Estimates, from a fitted model

# ML-estimated mean atomic volume [Å³ per atom]; ML-estimated highest phonon frequency [cm⁻¹]
Ge3Bi2S6 | 24 350
Al1 Er1 O12 Rb2 Si4 | 14.8 1100
Ba2 F2 Mg5 O22 Ti8 | 11.4 850
Ni7 O24 S6 Sc4 | 11.9 1100
I2 O8 P1 Rb1 | 16.0 1000
H5PdSeI4Cl3O3 | 22 2100
As2CH2LiNdO7 | 12.3 2000
B4 Eu5 Ni15 [No. 194] | 13.2 460
Gd1 Pd1 Sb2 [No. 62] | 23 190
AlBi2ClO4 | 15.2 700
Br2 H2 K1 O9 V1 | 13.9 1700
C1 Pr1 Si2 W2 | 15.9 620
Lu0.7Sc0.3FeO3 | 11.1 680
Be1 H4 N2 O3 Te3 | 14.9 2700
I1 Nd6 Pd3 S10 | 23 330
K2 O8 Se2 Sn1 [No. 166] | 15.7 890
Ca3 F3 I2 Na1 O7 | 14.8 770
B1 In1 O4 Sn1 [No. 62] | 12.9 1300
C5Ce2H6O11 [No. 14] | 10.6 2900
K2 La1 Mo1 O8 P1 | 15.9 1100
O12 Rb2 Sb4 Sn3 | 17.6 770
Cl1 Hg2 O3 P1 | 17.9 1000
Ga1 H9 N3 P1 | 10.5 3200
B1 Ba1 H7 O8 Ti1 | 9.7 3500